Machine-learning estimates, not calculations

surrogate hybrid DFT (HSE06) run on rock-salt magnesium oxide, complex formed by interstitial N and Ti substituting for Mg finished: Eb (Ti(Mg)•• + N(i)• -> (Ti(Mg)-N(i))•••, energy cost of separating the pair) = -0.66 eV